| compound | functional | remark | result |
|---|---|---|---|
| interface of SrHfO3 with KTa0.75Nb0.25O3, (001) orientation, at the in-plane lattice constant of YLuO3 | an ML model of a dielectric-dependent hybrid+SOC | this method failed a lab check | conduction-band offset (KTa0.75Nb0.25O3 minus SrHfO3) -2.64 eV |
| interface of β-AlGaO3 with β-Al1.5Ga0.5O3, (001) orientation, at the in-plane lattice constant of β-AlInO3 | an ML model of a dielectric-dependent hybrid+SOC | this method failed a lab check | conduction-band offset (β-Al1.5Ga0.5O3 minus β-AlGaO3) 0.36 eV |
| interface of Y0.5Bi0.5Sc0.75Lu0.25O3 with PbZr0.5Ge0.5O3, (001) orientation, at the in-plane lattice constant of KTa0.25Nb0.75O3 | an ML model of a dielectric-dependent hybrid+SOC | this method failed a lab check | conduction-band offset (PbZr0.5Ge0.5O3 minus Y0.5Bi0.5Sc0.75Lu0.25O3) -1.26 eV |
| interface of β-Al0.25In0.5Ga1.25O3 with β-Al1.5In0.5O3, (−201) orientation, at the in-plane lattice constant of β-Ga2O3 | an ML model of a dielectric-dependent hybrid+SOC | this method failed a lab check | conduction-band offset (β-Al1.5In0.5O3 minus β-Al0.25In0.5Ga1.25O3) 1.04 eV |
| interface of β-Al0.75In1.25O3 with β-In0.25Ga1.75O3, (010) orientation, at the in-plane lattice constant of β-Al1.5In0.25Ga0.25O3 | an ML model of a dielectric-dependent hybrid+SOC | this method failed a lab check | conduction-band offset (β-In0.25Ga1.75O3 minus β-Al0.75In1.25O3) 0.15 eV |
| interface of Ba0.5Pb0.5ZrO3 with LaLu0.75Y0.25O3, (001) orientation, at the in-plane lattice constant of BaSnO3 | an ML model of a dielectric-dependent hybrid+SOC | this method failed a lab check | conduction-band offset (LaLu0.75Y0.25O3 minus Ba0.5Pb0.5ZrO3) 2.22 eV |
| interface of Sr0.5Pb0.5Hf0.5Ge0.5O3 with BaSnO3, (001) orientation, at the in-plane lattice constant of Sr0.5Pb0.5ZrO3 | an ML model of a dielectric-dependent hybrid+SOC | this method failed a lab check | conduction-band offset (BaSnO3 minus Sr0.5Pb0.5Hf0.5Ge0.5O3) -2.41 eV |
| YLuO3/LaScO3 on SrTiO3(001) | an ML model of a dielectric-dependent hybrid+SOC | this method failed a lab check | conduction-band offset (LaScO3 minus YLuO3) -0.59 eV |
| interface of β-Al0.75In0.25GaO3 with β-Al1.5Ga0.5O3, (001) orientation, at the in-plane lattice constant of β-Al0.75In0.5Ga0.75O3 | an ML model of a dielectric-dependent hybrid+SOC | this method failed a lab check | conduction-band offset (β-Al1.5Ga0.5O3 minus β-Al0.75In0.25GaO3) 0.75 eV |
| interface of La0.5Y0.5ScO3 with Ba0.5Ca0.5Zr0.25Hf0.75O3, (001) orientation, at the in-plane lattice constant of KTa0.25Nb0.75O3 | an ML model of a dielectric-dependent hybrid+SOC | this method failed a lab check | conduction-band offset (Ba0.5Ca0.5Zr0.25Hf0.75O3 minus La0.5Y0.5ScO3) -0.98 eV |
| interface of β-In0.25Ga1.75O3 with β-Al1.25Ga0.75O3, (001) orientation, at the in-plane lattice constant of β-Al1.25Ga0.75O3 | an ML model of a dielectric-dependent hybrid+SOC | this method failed a lab check | conduction-band offset (β-Al1.25Ga0.75O3 minus β-In0.25Ga1.75O3) 1.47 eV |
| interface of β-Al1.5In0.5O3 with β-Al1.25Ga0.75O3, (010) orientation, at the in-plane lattice constant of β-Ga2O3 | an ML model of a dielectric-dependent hybrid+SOC | this method failed a lab check | conduction-band offset (β-Al1.25Ga0.75O3 minus β-Al1.5In0.5O3) 0.49 eV |
| β-Al0.5In0.5GaO3/β-Al0.25In0.5Ga1.25O3 on β-Al1.5Ga0.5O3(−201) | an ML model of a dielectric-dependent hybrid+SOC | this method failed a lab check | conduction-band offset (β-Al0.25In0.5Ga1.25O3 minus β-Al0.5In0.5GaO3) -0.13 eV |
| interface of PbSnO3 with Ba0.5Pb0.5SnO3, (001) orientation, at the in-plane lattice constant of K0.5Na0.5TaO3 | an ML model of a dielectric-dependent hybrid+SOC | this method failed a lab check | conduction-band offset (Ba0.5Pb0.5SnO3 minus PbSnO3) -0.35 eV |
| interface of KNbO3 with Ba0.5Ca0.5ZrO3, (001) orientation, at the in-plane lattice constant of GdScO3 | an ML model of a dielectric-dependent hybrid+SOC | this method failed a lab check | conduction-band offset (Ba0.5Ca0.5ZrO3 minus KNbO3) 2.26 eV |
| β-In0.5Ga1.5O3/β-Al0.5Ga1.5O3 on β-Ga2O3(010) | an ML model of a dielectric-dependent hybrid+SOC | this method failed a lab check | conduction-band offset (β-Al0.5Ga1.5O3 minus β-In0.5Ga1.5O3) 0.97 eV |
| interface of BaHf0.75Ti0.25O3 with YLuO3, (001) orientation, at the in-plane lattice constant of Ba0.5Sr0.5TiO3 | an ML model of a dielectric-dependent hybrid+SOC | this method failed a lab check | conduction-band offset (YLuO3 minus BaHf0.75Ti0.25O3) 2.60 eV |
| interface of NaTaO3 with YInO3, (001) orientation, at the in-plane lattice constant of SrHfO3 | an ML model of a dielectric-dependent hybrid+SOC | this method failed a lab check | conduction-band offset (YInO3 minus NaTaO3) 0.90 eV |
| interface of AgNbO3 with BiSc0.75In0.25O3, (001) orientation, at the in-plane lattice constant of PrLuO3 | an ML model of a dielectric-dependent hybrid+SOC | this method failed a lab check | conduction-band offset (BiSc0.75In0.25O3 minus AgNbO3) 1.15 eV |
| interface of Ba0.5Pb0.5SnO3 with NaSbO3, (001) orientation, at the in-plane lattice constant of PbSnO3 | an ML model of a dielectric-dependent hybrid+SOC | this method failed a lab check | conduction-band offset (NaSbO3 minus Ba0.5Pb0.5SnO3) -1.06 eV |
| interface of β-In2O3 with β-Al1.5In0.25Ga0.25O3, (010) orientation, at the in-plane lattice constant of β-Ga2O3 | an ML model of a dielectric-dependent hybrid+SOC | this method failed a lab check | conduction-band offset (β-Al1.5In0.25Ga0.25O3 minus β-In2O3) 2.40 eV |
| interface of PbZr0.75Ti0.25O3 with PbZrO3, (001) orientation, at the in-plane lattice constant of AgNbO3 | an ML model of a dielectric-dependent hybrid+SOC | this method failed a lab check | conduction-band offset (PbZrO3 minus PbZr0.75Ti0.25O3) 0.13 eV |
| interface of LaScO3 with Ba0.5Ca0.5Zr0.25Hf0.75O3, (001) orientation, at the in-plane lattice constant of Ca0.5Pb0.5Zr0.5Sn0.5O3 | an ML model of a dielectric-dependent hybrid+SOC | this method failed a lab check | conduction-band offset (Ba0.5Ca0.5Zr0.25Hf0.75O3 minus LaScO3) -0.89 eV |
| SrZr0.25Ge0.75O3/LaLuO3 on SrHfO3(001) | an ML model of a dielectric-dependent hybrid+SOC | this method failed a lab check | conduction-band offset (LaLuO3 minus SrZr0.25Ge0.75O3) 2.97 eV |